Within an ML model of a dielectric-dependent hybrid + SOC, the interface of KNb₀.₅Sb₀.₅O₃ with K₀.₅Ag₀.₅NbO₃ on a (001) LaSc₀.₂₅In₀.₇₅O₃ substrate (remark: this method failed a lab check) is found to have a conduction band offset Ec(K₀.₅Ag₀.₅NbO₃) − Ec(KNb₀.₅Sb₀.₅O₃) of -0.84 eV.
Within an ML model of a dielectric-dependent hybrid + SOC, the interface of K₀.₅Ag₀.₅NbO₃ with KNbO₃ on a (001) LaAl₀.₂₅In₀.₇₅O₃ substrate (remark: this method failed a lab check) is found to have a conduction band offset Ec(KNbO₃) − Ec(K₀.₅Ag₀.₅NbO₃) of -0.05 eV.
the interface of YInO₃ with LaScO₃ on a (001) GdScO₃ substrate was studied in an ML model of a dielectric-dependent hybrid + SOC (remark: this method failed a lab check), where its conduction band offset Ec(LaScO₃) − Ec(YInO₃) equals 1.19 eV.
Within an ML model of a dielectric-dependent hybrid + SOC, the interface of β-AlIn₀.₂₅Ga₀.₇₅O₃ with β-Ga₂O₃ on a (001) β-Al₁.₅In₀.₂₅Ga₀.₂₅O₃ substrate (remark: this method failed a lab check) is found to have a conduction band offset Ec(β-Ga₂O₃) − Ec(β-AlIn₀.₂₅Ga₀.₇₅O₃) of -0.52 eV.
Within an ML model of a dielectric-dependent hybrid + SOC, the interface of Ba₀.₅Pb₀.₅Ti₀.₇₅Ge₀.₂₅O₃ with KTaO₃ on a (001) LaGaO₃ substrate (remark: this method failed a lab check) is found to have a conduction band offset Ec(KTaO₃) − Ec(Ba₀.₅Pb₀.₅Ti₀.₇₅Ge₀.₂₅O₃) of 0.09 eV.
Within an ML model of a dielectric-dependent hybrid + SOC, LaScO3/CaHf0.25Sn0.75O3 on LaScO3(001) (remark: this method failed a lab check) is found to have a conduction band offset Ec(CaHf₀.₂₅Sn₀.₇₅O₃) − Ec(LaScO₃) of -1.54 eV.
Within an ML model of a dielectric-dependent hybrid + SOC, K0.5Ag0.5TaO3/Ba0.5Sr0.5Hf0.25Ti0.75O3 on KNb0.5Sb0.5O3(001) (remark: this method failed a lab check) is found to have a conduction band offset Ec(Ba₀.₅Sr₀.₅Hf₀.₂₅Ti₀.₇₅O₃) − Ec(K₀.₅Ag₀.₅TaO₃) of -0.13 eV.
the interface of BaSnO₃ with SrHfO₃ on a (001) Y₀.₅Bi₀.₅ScO₃ substrate was studied in an ML model of a dielectric-dependent hybrid + SOC (remark: this method failed a lab check), where its conduction band offset Ec(SrHfO₃) − Ec(BaSnO₃) equals 3.01 eV.
Within an ML model of a dielectric-dependent hybrid + SOC, LaAl0.75Y0.25O3/KNb0.75Sb0.25O3 on PbHfO3(001) (remark: this method failed a lab check) is found to have a conduction band offset Ec(KNb₀.₇₅Sb₀.₂₅O₃) − Ec(LaAl₀.₇₅Y₀.₂₅O₃) of -3.07 eV.
the interface of PbSnO₃ with BaTiO₃ on a (001) PbHfO₃ substrate was studied in an ML model of a dielectric-dependent hybrid + SOC (remark: this method failed a lab check), where its conduction band offset Ec(BaTiO₃) − Ec(PbSnO₃) equals -0.21 eV.
the interface of LaScO₃ with AgNbO₃ on a (001) SrTiO₃ substrate was studied in an ML model of a dielectric-dependent hybrid + SOC (remark: this method failed a lab check), where its conduction band offset Ec(AgNbO₃) − Ec(LaScO₃) equals -3.28 eV.
the interface of BiGaO₃ with Y₀.₅Bi₀.₅GaO₃ on a (001) Ba₀.₅Sr₀.₅TiO₃ substrate was studied in an ML model of a dielectric-dependent hybrid + SOC (remark: this method failed a lab check), where its conduction band offset Ec(Y₀.₅Bi₀.₅GaO₃) − Ec(BiGaO₃) equals 1.08 eV.
the interface of LaInO₃ with CaHf₀.₂₅Sn₀.₇₅O₃ on a (001) KNbO₃ substrate was studied in an ML model of a dielectric-dependent hybrid + SOC (remark: this method failed a lab check), where its conduction band offset Ec(CaHf₀.₂₅Sn₀.₇₅O₃) − Ec(LaInO₃) equals -0.29 eV.
the interface of SrZr₀.₂₅Hf₀.₇₅O₃ with K₀.₅Ag₀.₅NbO₃ on a (001) NdGaO₃ substrate was studied in an ML model of a dielectric-dependent hybrid + SOC (remark: this method failed a lab check), where its conduction band offset Ec(K₀.₅Ag₀.₅NbO₃) − Ec(SrZr₀.₂₅Hf₀.₇₅O₃) equals -2.78 eV.
Within an ML model of a dielectric-dependent hybrid + SOC, the interface of La₀.₅Y₀.₅Al₀.₅In₀.₅O₃ with LaScO₃ on a (001) PbTiO₃ substrate (remark: this method failed a lab check) is found to have a conduction band offset Ec(LaScO₃) − Ec(La₀.₅Y₀.₅Al₀.₅In₀.₅O₃) of 0.06 eV.
the interface of PbZrO₃ with LaScO₃ on a (001) KNbO₃ substrate was studied in an ML model of a dielectric-dependent hybrid + SOC (remark: this method failed a lab check), where its conduction band offset Ec(LaScO₃) − Ec(PbZrO₃) equals 2.31 eV.
Within an ML model of a dielectric-dependent hybrid + SOC, the interface of K₀.₅Na₀.₅TaO₃ with PbTiO₃ on a (001) BiScO₃ substrate (remark: this method failed a lab check) is found to have a conduction band offset Ec(PbTiO₃) − Ec(K₀.₅Na₀.₅TaO₃) of -0.34 eV.
Within an ML model of a dielectric-dependent hybrid + SOC, the interface of Ba₀.₅Ca₀.₅SnO₃ with Ba₀.₅Pb₀.₅SnO₃ on a (001) KNbO₃ substrate (remark: this method failed a lab check) is found to have a conduction band offset Ec(Ba₀.₅Pb₀.₅SnO₃) − Ec(Ba₀.₅Ca₀.₅SnO₃) of -0.23 eV.
Within an ML model of a dielectric-dependent hybrid + SOC, PbHf0.75Sn0.25O3/BiIn0.25Lu0.75O3 on BaSnO3(001) (remark: this method failed a lab check) is found to have a conduction band offset Ec(BiIn₀.₂₅Lu₀.₇₅O₃) − Ec(PbHf₀.₇₅Sn₀.₂₅O₃) of 0.55 eV.
Within an ML model of a dielectric-dependent hybrid + SOC, the interface of PbHf₀.₇₅Ti₀.₂₅O₃ with Ca₀.₅Pb₀.₅Sn₀.₅Ti₀.₅O₃ on a (001) SrTiO₃ substrate (remark: this method failed a lab check) is found to have a conduction band offset Ec(Ca₀.₅Pb₀.₅Sn₀.₅Ti₀.₅O₃) − Ec(PbHf₀.₇₅Ti₀.₂₅O₃) of 0.57 eV.
Within an ML model of a dielectric-dependent hybrid + SOC, the interface of BaZrO₃ with KTaO₃ on a (001) SrZr₀.₇₅Ti₀.₂₅O₃ substrate (remark: this method failed a lab check) is found to have a conduction band offset Ec(KTaO₃) − Ec(BaZrO₃) of -1.30 eV.
β-Ga2O3/β-AlGaO3 on β-In0.25Ga1.75O3(−201) was studied in an ML model of a dielectric-dependent hybrid + SOC (remark: this method failed a lab check), where its conduction band offset Ec(β-AlGaO₃) − Ec(β-Ga₂O₃) equals 0.81 eV.
the interface of BaSnO₃ with KTaO₃ on a (001) KTaO₃ substrate was studied in an ML model of a dielectric-dependent hybrid + SOC (remark: this method failed a lab check), where its conduction band offset Ec(KTaO₃) − Ec(BaSnO₃) equals 0.38 eV.
Within an ML model of a dielectric-dependent hybrid + SOC, the interface of K₀.₅Na₀.₅TaO₃ with NaNbO₃ on a (001) AgNbO₃ substrate (remark: this method failed a lab check) is found to have a conduction band offset Ec(NaNbO₃) − Ec(K₀.₅Na₀.₅TaO₃) of -0.49 eV.